Machine-learning estimates (not calculations).

When Ta7Fe6B8 in P6/m is calculated with ML-r²SCAN, the ω_p is 1.80 eV.

When the S_Te–Te_S double antisite in GeSTe in P2₁/c (charge: 0) is calculated with ML-r2SCAN+rVV10, the ΔE for site exchange of a nearby atom pair is 0.02 eV.

When indium (101) deposited on Si-terminated pentamolybdenum trisilicide (110) is calculated with ML-r2SCAN+rVV10 (remark: this method failed a lab check), the ideal work of separation is 1.60 J m-2.

When BaZr0.5Ti0.5O3/SrSnO3 on K0.5Ag0.5TaO3(001) is calculated with an ML model of a dielectric-dependent hybrid + SOC (remark: this method failed a lab check), the band offset VBM(first layer) − VBM(second layer) is 0.63 eV.

We ran ML-RPBE on the (130) surface of Sr3Ge5 in Cmcm and found that its RPBE adsorption energy of CO is -0.44 eV.

When a tin (100) contact to single-layer bismuth telluride is calculated with ML-r2SCAN+rVV10 with HSE06 band edges (remark: this method failed a lab check), the electron barrier height is -0.65 eV.

When Ge₄MnPr₄V₃ in P6̄m2 is calculated with ML-r²SCAN, the rigidity modulus is 45.3 GPa.

We ran ML-r2SCAN+D3 on Te₇₅Si₁₃As₁₂ glass (remark: a learned potential made the glass) and found that its ΔE_form is 0.08 eV/atom.

When Ge₂PdPt in P4/mmm is calculated with ML-r²SCAN, the ΔH_f is -0.26 eV/atom.

We ran ML-r2SCAN and HSE06 on Sc3Ga3Cu4Ni2O12 in P-1 and found that its optical dielectric constant is 4.80.

When amorphous P41La3Si56 is calculated with ML-r²SCAN (remark: a learned potential made the glass), the ε_s is 14.0.

When Se₅₄As₂₁Te₁₇Ge₈ glass is calculated with ML-r2SCAN+D3 (remark: a learned potential made the glass), the ΔE_form is -0.03 eV/atom.

When the (110) facet of zinc metavanadate (ZnV₂O₆) in P4₂/mnm is calculated with ML-r2SCAN+rVV10, the E_vac − E_VBM is 7.58 eV.

When Co₃Fe₂Ge in Cmmm is calculated with ML-r2SCAN, quasi-harmonic to first order, the r²SCAN orientation-averaged coefficient of linear thermal expansion at 300 K is 9.6 ppm/°C.

When CdIn₄SSb₄ in R3m is calculated with ML-r²SCAN, the B_0 is 45.2 GPa.

When a rhodium(III) oxide (100)/zirconium molybdate (001) stack is calculated with ML-r2SCAN+rVV10 (remark: this method failed a lab check), the ideal work of separation is 1.68 J m-2.

We ran ML-r²SCAN on Ca2La3Al10Ga10 in Pmm2 and found that its electron-phonon resistivity at 300 K is 35.5 micro-ohm cm.

When HoBiB6O12 in P1 is calculated with ML-r²SCAN (remark: without LO-TO splitting), the highest optical phonon frequency at Γ is 1544 cm-1.

When the In₀.₄₃₇₅Ga₀.₅₆₂₅As₀.₆₈₇₅P₀.₃₁₂₅–germanium heterointerface, pseudomorphic on ZnSe(001) is calculated with ML-HSE06 + SOC (remark: this method failed a lab check), the band offset CBM(second layer) − CBM(first layer) is 0.17 eV.

When BaNbO₆V in P3 is calculated with ML-r²SCAN, the hole effective mass m_p* is 2.95 m_e.

When barium thiosilicate (Ba₂SiS₄) in Pnma is calculated with ML-r²SCAN, the B_0 is 38.2 GPa.

When Ho₂MnNd₂OSe₆ in P1̄ is calculated with ML-HSE, the optical dielectric constant is 7.17.

We ran ML-r²SCAN on crystalline TaZrC2 on amorphous HfO2 with 2 O/nm² between them (remark: a learned potential made the glass) and found that its unrelaxed work of separation is 3.60 J m-2.

We ran ML-r2SCAN+U on a neutral O vacancy (VO) in AsCr₄Li₅Mg₅NaO₂₄ in I4̄c2 (O-rich regime) and found that its energy of formation is -0.13 eV.